Machine-learning estimates for real and hypothetical materials.

formula & space group & theory & second-order elastic constant C$_{13}$ [GPa] \\
\hline
Mg6Ag2In & Immm & ML-DFT (r2SCAN) & 34 \\
ScSb$_2$ & C2/m & ML-DFT (r2SCAN) & 39 \\
CuHgO$_2$ & I4$_1$/a & ML-DFT (r2SCAN) & 78 \\
Sr$_6$Au$_2$In & Immm & ML-DFT (r2SCAN) & 18 \\